Task: estimate the ML-r2SCAN+rVV10 result for amorphous Ti68In19Mg13 oxide (remark: a learned potential made the glass).
Answer: density (d) 4.4 g/cm^3

Q: What does ML-DFT-r2SCAN give for the (0001) surface of Y4Te3 (space group R-3m, No. 166)?
A: The E_vac − E_F is 3.7 eV.

Q: What does ML-r2SCAN+rVV10 give for Ag3LaU2Se6 (space group C2/m)?
A: The electron effective mass is 0.8 m_0.

Task: estimate the ML-DFT-r2SCAN result for the (100) surface of LiCu7Ga8Te16 (space group I-4, No. 82).
Answer: surface formation energy 0.5 J m-2

Q: What does ML-r2SCAN+rVV10 give for C2/c GdNbO4(110) on Fm-3m NaI(100) (remark: this method failed a lab check)?
A: The work per unit area to separate the interface into two free surfaces is 0.6 J m-2.

Task: estimate the ML-DFT-r2SCAN result for an amorphous SiO2/HfO2 gate stack with 75% Pr–25% Ca oxide dipole layer (remark: a learned potential made the glass; this method failed a lab check; the HfO2 is largely crystalline).
Answer: V_t shift -0.72 V

Task: estimate the ML-DFT-HSE06 result for the (001) surface of ScAgS2 (space group Pnma, No. 62) (from the bulk band edges).
Answer: ionization energy 6.4 eV

Q: What does ML-DFT-r2SCAN give for NiSb3IrPt (space group Fm-3m, No. 225)?
A: The unscreened plasma frequency is 4.8 eV.

Task: estimate the ML-r2SCAN with HSE06 band edges result for a F substitutional on O (F_O) in BaTi2O5 (space group Pnma, No. 62) (remark: further charges may be stable).
Answer: ε(+1/0) − E_v 3.9 eV

Task: estimate the ML-r2SCAN+rVV10 with HSE06 band edges result for R-3m TlErS2(0001) on P2/c InNbO4(010) (remark: 4f levels left out).
Answer: ΔE_v (TlErS2 relative to InNbO4) 3.5 eV

Task: estimate the ML-r2SCAN, quasi-harmonic to first order result for RbBaO3 (space group Imma, No. 74).
Answer: r²SCAN orientation-averaged coefficient of linear thermal expansion at 300 K 22 ppm/K

Task: estimate the ML-r2SCAN+rVV10 result for S58Ga31Ge11 glass (remark: a learned potential made the glass).
Answer: Young modulus 40 GPa

Task: estimate the ML-DFT-HSE06 result for SrFeReO6 (space group P312, No. 149).
Answer: predicted bandgap energy 2.7 eV

Q: What does ML-DFT-r2SCAN give for Pr4Si2O7Se3 (space group Cc, No. 9)?
A: The bulk modulus K is 92 GPa.

Q: What does ML-r2SCAN+rVV10 give for MgO-Al2O3 glass (molar ratio 78:22) (remark: a learned potential made the glass)?
A: The ΔE_form is -3.0 eV per atom.

Q: What does ML-HSE06 + spin-orbit coupling give for Zn0.6875Cd0.3125Se/Zn0.3125Cd0.6875Se on GaSb(110) (remark: this method failed a lab check)?
A: The ΔE_c (Zn0.3125Cd0.6875Se relative to Zn0.6875Cd0.3125Se) is 0.0 eV.

Task: estimate the ML-r2SCAN+rVV10 result for Zr0.62Hf0.29B0.09O0.28N1.12 glass (remark: a learned potential made the glass).
Answer: density (d) 6.8 g/cm^3

Task: estimate the ML-r2SCAN+U result for RuBO3 (space group C2/c).
Answer: electron effective mass 5 m_0

Task: estimate the ML-r2SCAN+rVV10 result for Na2Th3Si2Te8 (space group P-6m2, No. 187).
Answer: formation energy -1.0 eV per atom

Q: What does ML-HSE06 + spin-orbit coupling give for Al0.6875Ga0.3125As/In0.0625Al0.0625Ga0.875As on Al0.6875Ga0.3125As(001) (remark: this method failed a lab check)?
A: The ΔE_v (Al0.6875Ga0.3125As relative to In0.0625Al0.0625Ga0.875As) is -0.4 eV.

Task: estimate the ML-DFT-HSE06 result for La3CaTi4O12 (space group P1, No. 1).
Answer: predicted bandgap energy 1.3 eV

Task: estimate the ML-DFT-r2SCAN result for the (101) surface of YScCu2As4 (space group P4mm, No. 99).
Answer: H adsorption energy (r2SCAN) -0.4 eV

Q: What does ML-DFT-r2SCAN give for Gd2Zn2O5 (space group P2/m, No. 10)?
A: The electron effective mass is 0.4 m_0.

Q: What does ML-DFT-r2SCAN give for Y2Mg3Al5 (space group P4mm, No. 99)?
A: The electron-phonon resistivity at 300 K is 19 micro-ohm cm.

Task: estimate the ML-DFT-HSE06 result for the (120) surface of SbClOF8 (space group Pna2_1, No. 33) (from the bulk band edges).
Answer: ionization energy 11.2 eV

Q: What does ML-r2SCAN+rVV10 give for YAlO3 (100)/BAs (100) (remark: this method failed a lab check)?
A: The work per unit area to separate the interface into two free surfaces is 1.5 J m-2.

Task: estimate the ML-r2SCAN+rVV10 result for amorphous Fe87Si13 at 1.951 g/cm³ (remark: a learned potential made the glass).
Answer: ΔE_form 0.1 eV per atom

Task: estimate the ML-DFT-HSE06 result for In3Te (space group Imma).
Answer: predicted bandgap energy 0.0 eV

Task: estimate the ML-r2SCAN+rVV10 result for WO3-La2O3 glass (molar ratio 88.9:11.1) (remark: a learned potential made the glass).
Answer: Young modulus 38 GPa

Task: estimate the ML-r2SCAN with HSE06 band edges result for interstitial Ge in ZnGeAs2 (space group I-42d) (in the growth that favours it most) (remark: further charges may be stable).
Answer: defect formation enthalpy with the Fermi energy at midgap 3.5 eV

Q: What does ML-r2SCAN+rVV10 give for the (10-1) surface of CsNaCuAs (space group P2_1/m, No. 11) (from the bulk band edges)?
A: The ionization energy is 1.9 eV.

Task: estimate the ML-r2SCAN+rVV10 with HSE06 band edges result for orthorhombic SrZrO3 (010) deposited on BeS (110).
Answer: ΔE_v (SrZrO3 relative to BeS) -1.1 eV